Surrogate-model predictions

We ran surrogate HSE06 on an interstitial N atom paired with one Al atom in place of a host Hf atom at nearest-neighbour distance in m-HfO2 (remark: shallow levels aren't counted) and found that its 0/-2 charge-state transition energy above the VBM is 3.07 eV.

When a Se_N substitution next to interstitial nitrogen in alpha-GaN is calculated with surrogate HSE06, the stabilization energy of the pair in Se_N(+1) + N_i(+1) → Se_N–N_i(+2) is -1.78 eV.